# Predictions of a model fitted to DFT for real and hypothetical materials (not first-principles results)

HfNi3 in R-3m, (0001) surface by ML-r2SCAN meta-GGA -> surface energy 2.3 J/m²
cubic HfN(100) on rhombohedral As2Te3(0001) by ML-r2SCAN+rVV10 with HSE06 band edges (remark: this method failed a lab check) -> electron barrier -0.2 eV
a-Ta–Ge–Te–Se (13 at.% Ta, 27 at.% Ge, 25 at.% Te and 35 at.% Se) by ML-r2SCAN+D3 (remark: a learned potential made the glass) -> estimated gap without tail states 1.3 eV
cubic Al(100) on trigonal GaPO4(0001) by ML-r2SCAN+rVV10 with HSE06 band edges (remark: this method failed a lab check) -> electron barrier 1.6 eV